These calculated values have been blurred a little, so none is exact

{"compound": "wurtzite AlN", "system": "first-neighbour pair formed by the O-on-N substitution and the H interstitial", "method": "approximate HSE06", "E(+2/0) − E_VBM [eV]": 2.24}
{"compound": "α-Al2O3", "system": "carbon atom occupying an oxygen site next to a titanium atom occupying an aluminum site", "method": "approximate HSE06", "binding energy (positive if they attract) (C_O(-2) + Ti_Al(0) → C_O–Ti_Al(-2)) [eV]": 0.94}
{"compound": "NiSi", "system": "O interstitial, orthorhombic", "method": "approximate r2SCAN", "migration barrier (along [0 1 0]) [eV]": 0.58}
{"compound": "Si-I", "system": "In_Si substitution paired with Sb replacing a Si atom", "method": "approximate HSE06", "binding energy (positive if they attract) (Fermi level at the conduction band's bottom) [eV]": 0.95}
{"compound": "zinc-blende GaAs", "system": "Mg on Ga's site next to N on As's site", "method": "approximate HSE06", "binding energy associated with Mg_Ga(-1) + N_As(0) → Mg_Ga–N_As(-1) [eV]": 0.73}
{"compound": "HfZrO4", "space_group": "Pc", "system": "Al_Zr-Ta_Hf complex, an ordered alloy", "method": "approximate HSE06", "energy of the 0/-1 transition below the conduction band bottom [eV]": 0.49}
{"compound": "wurtzite GaN", "space_group": "P63mc", "system": "F in place of one N atom paired with substitutional Fe on the Ga sublattice", "method": "approximate HSE06", "binding energy at E_F = the valence band's top [eV]": 0.19}
{"compound": "HfSiO4", "space_group": "I41/amd", "system": "interstitial germanium diffusion, zircon-type, charge 0", "method": "approximate r2SCAN", "remark": "The lowest form's or the saddle's largest moves, in the smaller cell and then in HSE06, add up to over 0.8 Å, so HSE06's value is less sure", "migration energy (along [0 0 1]) [eV]": 0.62}
{"compound": "bulk 2H-MoS2", "system": "nearest-neighbor pair of a H interstitial and Nb replacing a Mo atom", "method": "approximate HSE06", "neutral binding energy [eV]": 1.28}
{"compound": "cubic Y2O3", "system": "Al on Y's site next to a vacancy of Y", "method": "approximate HSE06", "binding energy at E_F = the conduction band's bottom [eV]": 0.13}
{"compound": "wurtzite ZnO", "space_group": "P63mc", "system": "Na on the Zn site beside a N_O substitution", "method": "approximate HSE06", "remark": "N_O–Na_Zn(+4) may not be converged", "transition level above valence band (+4/+2) [eV]": 0.56}
{"compound": "La2O3", "system": "mobile interstitial Ga [+3], hexagonal", "method": "approximate HSE06", "remark": "The lowest form's or the saddle's largest moves, in the smaller cell and then in HSE06, add up to over 0.8 Å, so HSE06's value is less sure", "hopping barrier for long-range diffusion (within the (0 0 1) plane) [eV]": 1.12}
{"compound": "4H-SiC", "system": "As_Si-Be_Si pair", "method": "approximate HSE06", "remark": "at or just beyond a band edge in HSE06", "transition level above valence band (+1/0) [eV]": -0.08}
{"compound": "monoclinic HfO2", "space_group": "P21/c", "system": "S_O-W_Hf pair", "method": "approximate HSE06", "remark": "S_O–W_Hf(+6) may not be converged; the host may rearrange around S_O–W_Hf(+6); a level of S_O–W_Hf may be missing", "(+6/+4) level measured from the valence band maximum [eV]": 1.18}
{"compound": "GaSb", "system": "mobile interstitial N in the 0 charge state, zinc-blende, unpaired electrons: 1", "method": "approximate HSE06", "remark": "The search reached its limit of time before it had tried every likely hop, so a lower path is likelier than usual; The final single points moved r2SCAN's barrier by +0.23 eV, so it depends on the k-points, or on which electronic state a run finds", "kinetic barrier to long-range diffusion (in all three dimensions) [eV]": 0.78}
{"compound": "rutile SnO2", "system": "substitutional Zn on the Sn sublattice beside an In atom occupying a Sn site", "method": "approximate HSE06", "remark": "the host may rearrange around In_Sn–Zn_Sn(-1)", "-1/-2 level, VBM-referenced [eV]": 1.41}
{"compound": "CaF2", "space_group": "Fm-3m", "system": "nearest-neighbor pair of substitutional yttrium on the calcium sublattice and an oxygen atom occupying a fluorine site", "method": "approximate HSE06", "remark": "the host may rearrange around O_F–Y_Ca(-2); the host may rearrange around Y_Ca(-1)", "energy gain upon O_F(-1) + Y_Ca(-1) → O_F–Y_Ca(-2) [eV]": -0.11}
{"compound": "ZrSiO4", "space_group": "I41/amd", "system": "vacant O site beside an O vacancy", "method": "approximate HSE06", "binding energy (attraction positive) for v_O(+2) + v_O(+2) → v_O–v_O(+4) [eV]": 0.78}
{"compound": "rhombohedral LaAlO3", "space_group": "R-3c", "system": "N substituting for O paired with Sr on the La site", "method": "approximate HSE06", "remark": "N_O–Sr_La(+5) may not be converged", "binding energy (positive if they attract) (N_O(+4) + Sr_La(+1) → N_O–Sr_La(+5)) [eV]": 1.26}
{"compound": "bulk 2H-WSe2", "system": "N on the Se sublattice adjacent to the N_Se substitutional defect", "method": "approximate HSE06", "binding energy (positive if they attract) (N_Se(0) + N_Se(0) → N_Se–N_Se(0)) [eV]": 0.03}
{"compound": "cubic diamond (C)", "system": "N on C's site next to Si on C's site", "method": "approximate HSE06", "thermodynamic charge transition level (0/-1) from the valence band [eV]": 4.29}
{"compound": "AlAs", "system": "0 state of mobile interstitial Ni, zinc-blende", "method": "approximate r2SCAN", "migration barrier (in all three dimensions) [eV]": 0.85}
{"compound": "bixbyite In2O3", "system": "Ge_In-N_O pair", "method": "approximate HSE06", "remark": "the host may rearrange around Ge_In–N_O(+5); Ge_In–N_O(+5) may not be converged", "E(+5/+3) − E_VBM [eV]": 0.17}
{"compound": "alpha-quartz SiO2", "system": "boron at a silicon site next to a Na_i interstitial", "method": "approximate HSE06", "pair binding energy at total charge 0 [eV]": 1.66}
{"compound": "cuprite Cu2O", "system": "interstitially diffusing In with charge +1", "method": "approximate r2SCAN", "activation energy for migration (in all three dimensions) [eV]": 0.75}
{"compound": "MgO", "space_group": "Fm-3m", "system": "Sc on the Mg site paired with Sc on the Mg site", "method": "approximate HSE06", "binding energy (positive if they attract) (Sc_Mg(0) + Sc_Mg(+1) → Sc_Mg–Sc_Mg(+1)) [eV]": 0.7}
{"compound": "SiGe, ordered as zinc blende (the real alloy is random)", "system": "complex of Ga at a Si site and a P atom occupying a Si site", "method": "approximate HSE06", "remark": "Ga_Si–P_Si(0) can rearrange into a lower defect; P_Si(+1) can rearrange into a lower defect", "charge-neutral pair binding energy [eV]": 1.48}
{"compound": "In0.5Ga0.5As, with In and Ga in alternate (001) planes (the real alloy is mostly random)", "system": "interstitial Ca atoms carrying total charge +2", "method": "approximate HSE06", "energy barrier for diffusion (excluding formation) (within the (0 0 1) plane) [eV]": 1.15}
{"compound": "TiO2", "space_group": "I41/amd", "system": "interstitially diffusing Sb in charge state +5, anatase", "method": "approximate r2SCAN", "remark": "In r2SCAN a form with the displaced host atom further from the guest, or the host further rearranged, lies up to 0.4 eV below the lowest compact form", "migration energy (in all three dimensions) [eV]": 2.47}
{"compound": "bulk hexagonal BN", "system": "nearest-neighbor pair of a H_i interstitial and a C_N substitution", "method": "approximate HSE06", "remark": "C_N–H_i(-2) is lower with its parts further apart", "(0/-2) level measured from the valence band maximum [eV]": 4.86}
{"compound": "Y3Al5O12", "space_group": "Ia-3d", "system": "interstitial Ni carrying total charge 0, garnet", "method": "approximate r2SCAN", "migration enthalpy (in all three dimensions) [eV]": 0.46}
{"compound": "Ga2O3", "space_group": "C2/m", "system": "mobile interstitial Ge with charge +2, β-phase", "method": "approximate r2SCAN", "energy barrier for diffusion (excluding formation) (along [0 1 0]) [eV]": 0.94}